# Predictions of a model fitted to DFT for materials that may not exist (not calculations)

When CaSrSi [Pnma, orthorhombic] is calculated with ML-DFT-r2SCAN, the effective LO phonon energy ħω_LO is 27 meV.
We ran ML-DFT-r2SCAN on U<sub>3</sub>CaRb<sub>4</sub>O<sub>12</sub> [Im-3m, cubic] and found that its effective LO phonon energy ħω_LO is 60 meV.
We ran ML-r²SCAN+rVV10 and r²SCAN on GeHVO<sub>4</sub> [P2<sub>1</sub>/c, monoclinic] and found that its effective LO phonon energy ħω_LO is 78 meV.
When CaSb<sub>2</sub>O<sub>6</sub> (calcium metaantimonate) [P-31m, trigonal] is calculated with ML-DFT-r2SCAN, the effective LO phonon energy ħω_LO is 66 meV.